{"compound": "Ag2SO4", "space_group": "I-42m", "system": "V on S's site", "method": "ML-HSE06", "remark": "further charges may be stable", "(0/1+) charge transition level above the VBM [eV]": 0.19}
{"compound": "Cd4STe3", "space_group": "R3m", "system": "Te_Cd center", "method": "ML-HSE06", "remark": "further charges may be stable", "(0/1+) charge transition level above the VBM [eV]": 0.27}